# A fitted model's guesses for materials that may not exist (not simulated directly)

* LiPbZrVO6 (space group R3, rhombohedral), (01-12) surface plane: ML-r²SCAN surface energy σ 0.77 J/m²
* Ca2Pd3Zn8Al6 (space group R-3m, rhombohedral), (11-20) surface plane: ML-GGA-PBEsol surface energy σ 1.21 J/m²
* KAcTe2 (space group R-3m, rhombohedral), (11-20) surface plane: ML-r²SCAN surface energy σ 0.44 J/m²
* SbSI (space group Pnma, orthorhombic), (001) surface plane: ML-r²SCAN surface energy σ 0.08 J/m²